Output of a DFT surrogate (not calculations)

We ran ML-r²SCAN+rVV10 on amorphous Sn74Sb20W6 oxide (remark: a learned potential made the glass) and found that its mass density is 6.44 g/cm3. When NdPd2As2 [I4/mmm] is calculated with ML-DFT (r2SCAN) (remark: 4f levels left out), the estimated band-gap energy is 0.00 eV. When K6Si2OS6 [P21/c] is calculated with ML-hybrid DFT (HSE06), the estimated band-gap energy is 4.37 eV. We ran ML-r²SCAN+rVV10 on a-Ba70H6N24 (ρ = 2.383 g/cm³) (remark: a learned potential made the glass) and found that its formation energy is -0.43 eV/atom. We ran ML-DFT (r2SCAN) on La2Sn3W3S12O4 [Pnna] and found that its ε∞ is 6.87. We ran ML-DFT (r2SCAN) on ScIn3Se6 [R3] and found that its εs is 22.9. When amorphous GaNbO4 on monolayer WS2 is calculated with ML-r²SCAN with hybrid band edges (remark: a learned potential made the glass; this method failed a lab check), the CBO (GaNbO4 minus WS2) is 0.46 eV. We ran ML-r²SCAN+rVV10 on a-Ga35Se36Te29 (remark: a learned potential made the glass) and found that its Young modulus is 29.2 GPa. When largely disordered AgAl/amorphous Al2O3 is calculated with ML-DFT (r2SCAN) (remark: a learned potential made the glass), the work of separation with slabs frozen at the interface geometry is 1.72 J/m2. We ran ML-hybrid DFT (HSE06) on ZnCaMgSb2 [Cmc21] and found that its ε∞ is 11.4. We ran ML-DFT (r2SCAN) on ScRuRhSb [F-43m] and found that its electrical resistivity at 300 K is 39.1 μΩ·cm. We ran ML-r²SCAN with HSE06 band edges on ScPd/AlGaAs2(001) (remark: this method failed a lab check) and found that its ΦBn is 0.65 eV.